Calculated results with some random noise added

We ran approximate HSE06 on Mg on the In site paired with N at an O site in bixbyite In2O3 and found that its charge-conserving binding energy for Mg_In(-1) + N_O(+3) → Mg_In–N_O(+2) is 2.6 eV.